Approximate values: calculated results with some random noise added.

The approximate r²SCAN+rVV10 with HSE06 band edges functional places the valence band offset of AuBr with respect to Ge for P-AuBr(001) on top of cubic Ge(100) at about -1.22 eV.
According to approximate r²SCAN (VASP, relaxed), the segregation energy E_seg from the bulk for the Si/amorphous Co₀.₅₀Si₀.₅₀ interface (sample 1) with P in place of Si at site 2 of layer 2 (neighboring atoms: 1 Co and 4 Si) equals about -0.9 eV.
The approximate HSE06 + spin-orbit coupling data give the valence band offset of GaSb with respect to InAs₀.₇₅Sb₀.₂₅ for the interface of GaSb with InAsSb (Sb content 25%), strained to GaSb (110) as 0.3 eV.
The short answer is that the approximate hybrid DFT (HSE06) (+2/0) thermodynamic transition level above the valence band edge for C on Al's site next to Zr on Al's site in alpha-Al2O3 (R-3c) (remark: C_Al–Zr_Al(0) has rearranged away from the named sites) is about 4.45 eV.
For N in place of As or P at the interface of In0.5Ga0.5P on GaAs(001) (0.78×10¹⁴ per cm²), the segregation energy from bulk In₀.₅Ga₀.₅P expected from approximate DFT (r2SCAN) is -0.01 eV.
This section concerns migration of the Cl interstitial in ordered In₀.₅Ga₀.₅As (No. 115, ordered zinc-blende, q=+1), whose migration barrier within the (0 0 1) plane in approximate hybrid DFT (HSE06) is about 0.71 eV.
Going by approximate hybrid DFT (HSE06), the pairing energy (neutral defects, positive = bound) for the Hᵢ–Sn_In complex in bixbyite indium(III) oxide (No. 206) should be 0.29 eV.
System: Fe replacing Al or Ga at the interface of Al₀.₅Ga₀.₅As grown on GaAs(001) (impurity sheet density 1.56×10¹⁴ cm⁻²); functional: approximate DFT (r2SCAN); solute energy within Al₀.₅Ga₀.₅As referenced to that within GaAs: about -0.05 eV.
In this work, the activation energy of the diffusion coefficient for Ga migration by the vacancy mechanism in Ti (P63/mmc, hcp, on Ti's site, paired with a vacancy of Ti) at the approximate DFT (r2SCAN) level is about 3.9 eV.
If approximate DFT (r2SCAN) is used for migration of the H interstitial in gallium(III) oxide (No. 12, β-phase, q=+1), the resulting activation barrier for migration along the (0 0 1) plane (upper bound) is 1.12 eV.
According to approximate DFT (r2SCAN), the E(d = 4.59 Å) − E(nearest pair) for q = -2 (lowest found) for the Ti_Hf–C_O complex in ferroelectric orthorhombic hafnia equals 0.84 eV.
